Formula, Theory, Remark, Φ_Bn [eV]
Lu₅Si₃ deposited on ZnO (101̄0), ML-r2SCAN with HSE06 band edges, this method failed a lab check, -0.3
TaB₂ deposited on β-Ga₂O₃ (100), ML-r2SCAN with HSE06 band edges, this method failed a lab check, 0.3
Mo on AlGaN2(0001), ML-r2SCAN with HSE06 band edges, this method failed a lab check, 1.6
Fe2CuGe2 on SiGe(001), ML-r2SCAN with HSE06 band edges, this method failed a lab check, 0.7
Sc₅Sn₃ deposited on O-terminated diamond (110), ML-r2SCAN with HSE06 band edges, this method failed a lab check, 3.4
Nb3Sn on GaAs(001), ML-r2SCAN with HSE06 band edges, this method failed a lab check, 0.6
Y5Ge3 on AlN(10-10), ML-r2SCAN with HSE06 band edges, this method failed a lab check, 2.3
LaSn₃ deposited on Ge (111), ML-r2SCAN with HSE06 band edges, this method failed a lab check, 0.4